# Output of a DFT surrogate for possibly hypothetical materials

With ML-RPBE, we obtain for a (001) slab of YAl6 [P4/nbm] an adsorption energy of CO by RPBE of -0.78 eV.

Calculations on a (100) slab of KSr2Be4Ge8As7 [P2/m] with ML-RPBE yield an adsorption energy of OH by RPBE of -0.89 eV.

Calculations on a (100) slab of BaLa6V2Ga3Ni9 [P41] with ML-RPBE yield an adsorption energy of CO by RPBE of -1.95 eV.

Calculations on a (11-20) slab of Fe3Hg [P63cm] with an ML model of the study of adsorption in HSE06 (starting from r²SCAN's structures) yield an adsorption energy of S by HSE06 of -1.98 eV.

With an ML model of the study of adsorption in HSE06 (starting from r²SCAN's structures), we obtain for a (10-12) slab of CsSrSbO3 [P3] an adsorption energy of OH by HSE06 of 0.78 eV.

Calculations on a (010) slab of Sr3Ni [Cmcm] with ML-RPBE yield an adsorption energy of CH3 by RPBE of 0.47 eV.

Calculations on a (001) slab of Cr2RhIr2 [P4/nmm] with ML-RPBE yield an adsorption energy of OH by RPBE of 0.24 eV.

Calculations on the (100) surface of Mo2AlSi [P4mm] with an ML model of the study of adsorption in HSE06 (starting from r²SCAN+rVV10's structures) yield an adsorption energy of S by HSE06 of -2.60 eV.

With an ML model of the study of adsorption in HSE06 (starting from r²SCAN's structures), we obtain for a (111) slab of Sr2MnWO6 [Fm-3m] an adsorption energy of CO by HSE06 of -0.49 eV.

With an ML model of the study of adsorption in HSE06 (starting from r²SCAN+rVV10's structures), we obtain for a (201) slab of Rh3PtSi2 [Pmc21] an adsorption energy of O by HSE06 of 0.37 eV.

Calculations on a (10-1) slab of LaRh2Ge [P21/c] with an ML model of the study of adsorption in HSE06+D4 (starting from r²SCAN+rVV10's structures) yield an adsorption energy of C by HSE06+D4 of 2.21 eV.

With ML-RPBE, we obtain for a (10-11) slab of ordered Hg0.5Cd0.5 [P63/mmc] an adsorption energy of C by RPBE of 4.80 eV.

With ML-RPBE, we obtain for a (100) slab of Ti3CuN4 [Pm-3m] an adsorption energy of OH by RPBE of -0.24 eV.

Calculations on a (0001) slab of LaNi [R-3m] with ML-RPBE yield an adsorption energy of O by RPBE of -2.43 eV.

Calculations on a (20-3) slab of Sc4HgS7 [C2/m] with ML-RPBE yield an adsorption energy of OH by RPBE of 0.44 eV.

Calculations on a (001) slab of ThRh [P4/mmm] with ML-DFT (r2SCAN) yield an adsorption energy of CO by r2SCAN of -2.09 eV.